Surrogate-model predictions

Compound, Functional, Remark, Work of separation W_sep [J m⁻²]
CuInTe2(001) [I-42d] grown on CaSe(100) [Fm-3m], ML-r2SCAN+rVV10, -, 0.3
IrO2(100) [P42/mnm] grown on TiRe(100) [Pm-3m], ML-r2SCAN+rVV10, -, 5.36
PtSn(10-10) [P63/mmc] grown on Co2FeAl(100) [Fm-3m], ML-r2SCAN+rVV10, -, 2.9
P63/m PrBr3(10-11) on P4/nmm BiOI(001), ML-r2SCAN+rVV10, -, 0.19
Pnma IrSi(101) on Pm-3n V3Si(100), ML-r2SCAN+rVV10, -, 4.46
Pm-3m LaAlO3(110) on R-3m NaYS2(10-14), ML-r2SCAN+rVV10, -, 1.15
TlCl(100) [Pm-3m] grown on GaN(11-20) [P63mc], ML-r2SCAN+rVV10, -, 0.48
PrPt2(111) [Fd-3m] grown on YRh2(111) [Fd-3m], ML-r2SCAN+rVV10, -, 4.24
TiSe2(0001) [P-3m1] grown on BaTiF6(11-20) [R-3m], ML-r2SCAN+rVV10, this method failed a lab check: work of separation, 0.16
ScPt3(111) [Pm-3m] grown on NaCl(100) [Fm-3m], ML-r2SCAN+rVV10, this method failed a lab check: work of separation, 0.55
Fe2B(101) [I4/mcm] grown on ZrS2(0001) [P-3m1], ML-r2SCAN+rVV10, this method failed a lab check: work of separation, 1.18
RbSmO2(0001) [R-3m] grown on CdAs2O6(10-11) [P-31m], ML-r2SCAN+rVV10, -, 0.72
Ag2GeO3(001) [P212121] grown on Y2Ti2O7(100) [Fd-3m], ML-r2SCAN+rVV10, -, 1.42
Au(110) [Fm-3m] grown on InAs(110) [F-43m], ML-r2SCAN+rVV10, this method failed a lab check: work of separation, 1.42
I4/mmm TiGa3(001) on P4/mmm CoPt(100), ML-r2SCAN+rVV10, -, 4.27
I4/mcm Mo5Ge3(100) on P2/c InTaO4(010), ML-r2SCAN+rVV10, this method failed a lab check: work of separation, 1.55
TaN(10-10) [P-6m2] grown on ZrB2(11-20) [P6/mmm], ML-r2SCAN+rVV10, -, 2.57
ThRh3(100) [Pm-3m] grown on SrCl2(110) [Fm-3m], ML-r2SCAN+rVV10, this method failed a lab check: work of separation, 0.9
Au(111) [Fm-3m] grown on Pr2O3(01-11) [P-3m1], ML-r2SCAN+rVV10, this method failed a lab check: work of separation, 1.12
SrGd2O4(100) [Pnma] grown on MoSe2(0001) [P63/mmc], ML-r2SCAN+rVV10, -, 0.47
Ir3Si(110) [I4/mcm] grown on Ta2O5(110) [C2/c], ML-r2SCAN+rVV10, this method failed a lab check: work of separation, 1.58
Cr(111) [Im-3m] grown on MgO(100) [Fm-3m], ML-r2SCAN+rVV10, this method failed a lab check: work of separation, 1.36
FeB(110) [Pnma] grown on La2BiO2(103) [I4/mmm], ML-r2SCAN+rVV10, -, 1.43
LuMg(111) [Pm-3m] grown on AgGaTe2(110) [I-42d], ML-r2SCAN+rVV10, this method failed a lab check: work of separation, 2.42
Na(110) [Im-3m] grown on In(101) [I4/mmm], ML-r2SCAN+rVV10, -, 0.92
I41md NbP(001) on Pm-3n Nb3Sn(100), ML-r2SCAN+rVV10, -, 4.32
Pd(111)/Sr-terminated orthorhombic perovskite-structured SrHfO3(101) interface, ML-r2SCAN+rVV10, this method failed a lab check: a work of adhesion's change between two substrates, 1.16
NbGe2(0001) [P6222] grown on LuTaO4(010) [P2/c], ML-r2SCAN+rVV10, this method failed a lab check: work of separation, 0.81
Pd(100) [Fm-3m] grown on TaB(010) [Cmcm], ML-r2SCAN+rVV10, -, 5.36
Ta2B(001) [I4/mcm] grown on ScNi2(111) [Fd-3m], ML-r2SCAN+rVV10, -, 4.77
Co2MnSn(111) [Fm-3m] grown on GeSe(001) [Pnma], ML-r2SCAN+rVV10, this method failed a lab check: work of separation, 2.38
B6O(01-12) [R-3m] grown on LaAlO3(01-12) [R-3c], ML-r2SCAN+rVV10, -, 2.45